Estimated by a model fitted to DFT

film of cubic Mo₃Si(100) on tetragonal Pt₂Si(101)
functional: ML-estimated r2SCAN+rVV10
work per unit area to separate the interface into two free surfaces: 3.79 J m⁻²

Fm-3m Cu(100) on F-43m ScAuSn(100)
functional: ML-estimated r2SCAN+rVV10
remark: this method failed a lab check: work of separation
work per unit area to separate the interface into two free surfaces: 2.27 J m⁻²

film of cubic HfRu(110) on tetragonal SnO₂(110)
functional: ML-estimated r2SCAN+rVV10
remark: this method failed a lab check: work of separation
work per unit area to separate the interface into two free surfaces: 3.07 J m⁻²

film of cubic Ag(111) on hexagonal NbB₂(101̄1)
functional: ML-estimated r2SCAN+rVV10
work per unit area to separate the interface into two free surfaces: 2.05 J m⁻²

film of trigonal Ag₂F(011̄1) on cubic ScB₁₂(110)
functional: ML-estimated r2SCAN+rVV10
work per unit area to separate the interface into two free surfaces: 2.56 J m⁻²

film of orthorhombic IrSi(101) on hexagonal Er(0001)
functional: ML-estimated r2SCAN+rVV10
work per unit area to separate the interface into two free surfaces: 3.79 J m⁻²

film of hexagonal Cd(101̄0) on tetragonal TiAl₃(112)
functional: ML-estimated r2SCAN+rVV10
work per unit area to separate the interface into two free surfaces: 1.81 J m⁻²

P63/mmc Be(0001) on Pm-3m TmTl(111)
functional: ML-estimated r2SCAN+rVV10
work per unit area to separate the interface into two free surfaces: 2.2 J m⁻²